Estimates for ideal, clean interfaces

Compound  Method  Remark  Work of separation [J m⁻²]
cubic SrF2(111) with a 413 MAX phase AlTi4N3(0001) overlayer  estimated r2SCAN+rVV10  this method failed a lab check: work of separation  0.77
Im-3m W(110) on Cmcm HfTe5(010)  estimated r2SCAN+rVV10  -  1.56